Estimated by a model fitted to DFT

Task: estimate the surrogate r2SCAN+rVV10 result for ZrMo₂(100) (Fd3̄m) with a HoTe(100) (Fm3̄m) overlayer.
Answer: work of separation 2.2 J/m2

Q: What does surrogate r2SCAN+rVV10 give for Si(111) (Fd3̄m) with a SmSF(001) (P4/nmm) overlayer?
A: The work of separation is 1.3 J/m2.

Q: What does surrogate r2SCAN+rVV10 give for W(100) (Pm3̄n) with a NiSb₂(010) (Pnnm) overlayer?
A: The work of separation is 3.2 J/m2.

Q: What does surrogate r2SCAN+rVV10 give for CaMg₂As₂(101̄1) (P3̄m1) with a Gd₂BiO₂(001) (I4/mmm) overlayer (remark: this method failed a lab check: work of separation)?
A: The work of separation is 1.1 J/m2.

Q: What does surrogate r2SCAN+rVV10 give for YNiBi(110) (F4̄3m) with a PdS(110) (P4₂/m) overlayer?
A: The work of separation is 1.9 J/m2.

Task: estimate the surrogate r2SCAN+rVV10 result for PbTiO₃(100) (Pm3̄m) with an In(101) (I4/mmm) overlayer (remark: this method failed a lab check: work of separation).
Answer: work of separation 0.7 J/m2

Q: What does surrogate r2SCAN+rVV10 give for LaZn(110) (Pm3̄m) with a TaC(100) (Fm3̄m) overlayer?
A: The work of separation is 2.3 J/m2.

Q: What does surrogate r2SCAN+rVV10 give for AlGaAs₂(100) (P4̄m2) [zincblende (110)] with a Bi₂MgO₆(110) (P4₂/mnm) overlayer?
A: The work of separation is 3.9 J/m2.

Q: What does surrogate r2SCAN+rVV10 give for BaWO₄(112) (I4₁/a) with a Na₂S₅(001) (Pnma) overlayer?
A: The work of separation is 0.5 J/m2.

Task: estimate the surrogate r2SCAN+rVV10 result for P63mc Ru7B3(0001) on Pmmn RuB2(001).
Answer: work of separation 4.2 J/m2

Q: What does surrogate r2SCAN+rVV10 give for KMgF₃(100) (Pm3̄m) with a Zn₃P₂(100) (P4₂/nmc) overlayer?
A: The work of separation is 0.5 J/m2.

Q: What does surrogate r2SCAN+rVV10 give for Ge₄As₂Te₇(0001) (R3̄m) with a LaCu₂(101̄1) (P6/mmm) overlayer (remark: this method failed a lab check: work of separation)?
A: The work of separation is 1.3 J/m2.

Q: What does surrogate r2SCAN+rVV10 give for Nb₅Si₃(110) (I4/mcm) with a TiGe₂(010) (Fddd) overlayer?
A: The work of separation is 3.4 J/m2.

Task: estimate the surrogate r2SCAN+rVV10 result for NbTe₂(201̄) (C2/m) with a Ti₃AlC₂(0001) (P6₃/mmc) overlayer.
Answer: work of separation 2.4 J/m2

Task: estimate the surrogate r2SCAN+rVV10 result for CaGe₂O₅(100) (P1̄) with an YH₂(111) (Fm3̄m) overlayer (remark: this method failed a lab check: work of separation).
Answer: work of separation 2.1 J/m2

Task: estimate the surrogate r2SCAN+rVV10 result for La(110) (Fm3̄m) with an Au(111) (Fm3̄m) overlayer.
Answer: work of separation 3.4 J/m2

Task: estimate the surrogate r2SCAN+rVV10 result for P63/mmc Cd(0001) on P63/mmc Ru(10-10).
Answer: work of separation 2.8 J/m2

Task: estimate the surrogate r2SCAN+rVV10 result for Os(101̄0) (P6₃/mmc) with a ZrPtGe(100) (Pnma) overlayer.
Answer: work of separation 4.8 J/m2

Task: estimate the surrogate r2SCAN+rVV10 result for Sr₄As₂O(101) (I4/mmm) with a TaN(112̄0) (P6̄2m) overlayer (remark: this method failed a lab check: work of separation).
Answer: work of separation 1.1 J/m2

Task: estimate the surrogate r2SCAN+rVV10 result for NdOBr(001) (P4/nmm) with a Rh₂P(110) (Fm3̄m) overlayer (remark: this method failed a lab check: work of separation).
Answer: work of separation 0.4 J/m2

Task: estimate the surrogate r2SCAN+rVV10 result for TiNiSn(110) (F4̄3m) with a Co(101̄0) (P6₃/mmc) overlayer (remark: this method failed a lab check: work of separation).
Answer: work of separation 3.7 J/m2

Task: estimate the surrogate r2SCAN+rVV10 result for F-43m AlP(100) on P21/c ZnAs2(100).
Answer: work of separation 0.9 J/m2

Task: estimate the surrogate r2SCAN+rVV10 result for Ir₂Si(100) (Pnma) with a PtSe₂(0001) (P3̄m1) overlayer.
Answer: work of separation 1.8 J/m2

Task: estimate the surrogate r2SCAN+rVV10 result for Zr₃Al₃C₅(0001) (P6₃/mmc) with a Sr₂Ru₃O₁₀(100) (C2/m) overlayer.
Answer: work of separation 3.2 J/m2